Predictions of a model fitted to DFT for possibly hypothetical materials (not calculations).

With ML-r2SCAN+rVV10, we obtain for the (013) surface plane of Ir5Sn16Ag19Mg18 (Pmmn) a work function of 4.20 eV.
Calculations on the (001) surface of Ru3O8 (Pmma) with ML-DFT-r2SCAN yield a work function of 6.74 eV.
With ML-r2SCAN+rVV10, we obtain for melt-quenched amorphous Ge29Sb8Te63 (remark: a learned potential made the glass) a Young's modulus (Y) of 22.8 GPa.
With an ML model of the study of a defect (r2SCAN+rVV10, against HSE06's band edges), we obtain for the palladium interstitial in Be8Zn2PoTe9 (Cm) (remark: further charges may be stable) a ΔEf of the defect at midgap under optimal growth conditions for its formation of 1.66 eV.
Calculations on Cu3Ni(OH)6Br2 (R-3m) (at 300 K) with ML-r2SCAN+U yield an isotopically pure lattice thermal conductivity of 5.4 W/m·K.
With ML-r2SCAN+rVV10, we obtain for the (010) surface plane of Sn3K4Cs2O6 (Pccm) a surface energy per unit area of 0.36 J m⁻².
With ML-DFT-r2SCAN, we obtain for WLaSr3N5 (C2/c) a hole effective mass of 3.03 m₀.
Calculations on melt-quenched amorphous Ge16As32Se12S40 with ML-r2SCAN+D3 (remark: a learned potential made the glass) yield an estimated band gap excluding tail states of 1.89 eV.
Calculations on melt-quenched amorphous B0.5Si0.41La0.09O1.157N0.365 with ML-DFT-r2SCAN (remark: a learned potential made the glass) yield a static relative permittivity εr of 6.10.
With ML-DFT-r2SCAN, we obtain for amorphous La54As32Mg14 oxide (remark: a learned potential made the glass) an estimated band gap including tail states of 3.91 eV.
With ML-DFT-r2SCAN, we obtain for Ga4IrRh (I4/mcm) a bulk modulus B of 148 GPa.
Calculations on Be2Zr3B4 (P4/mbm) with ML-DFT-r2SCAN yield a G-modulus of 177 GPa.
With ML-DFT-r2SCAN, we obtain for ScAgTeO (I212121) a high-frequency dielectric constant ε∞ (r2SCAN) of 8.3.
With an ML model of the study of adsorption in HSE06 (starting from r2SCAN's structures), we obtain for the (100) surface of Ga17Si18 (C2/m) a HSE06 ΔE_ads(S) of -1.08 eV.
Calculations on K2Rb2ZnAs2 (R-3m) with ML-r2SCAN+rVV10 yield a heat of formation of -0.52 eV atom⁻¹.
Calculations on melt-quenched amorphous B36O64 (ρ = 2.901 g/cm³) with ML-r2SCAN+rVV10 (remark: a learned potential made the glass) yield a formation energy per atom of -1.77 eV atom⁻¹.
With ML-DFT-r2SCAN, we obtain for Mo2U2C3 (C2/m) a G-modulus of 102 GPa.
Calculations on a neutral La vacancy in Ba2CoLa6O12 (R-3) (La-rich) with ML-r2SCAN+U yield a defect formation energy of 9.59 eV.
With ML-DFT-r2SCAN, we obtain for Si(111) with a V3Ir overlayer a γ_int of 0.55 J m⁻².
Calculations on melt-quenched amorphous 35.1In2O3·47.3GeO2·10.7Ta2O5·6.9Al2O3 with ML-DFT-r2SCAN (remark: a learned potential made the glass) yield a static relative permittivity εr of 13.2.
With ML-DFT-r2SCAN, we obtain for the (100) surface plane of Ni3Ge2P5Pt5 (Ama2) a r2SCAN Ead(NH3) of -1.04 eV.
With ML-DFT-r2SCAN, we obtain for a-Cu64Ga18Ta12Hf6 (remark: a learned potential made the glass) a density of 10.40 g/cm³.
With ML-DFT-r2SCAN, we obtain for the (001) surface plane of Pd3Te2Se2 (Amm2) a surface energy per unit area of 0.19 J m⁻².
Calculations on Sr3Ni4B6Ru2 (P-31m) with ML-DFT-r2SCAN yield an estimated electronic band gap of 0.00 eV.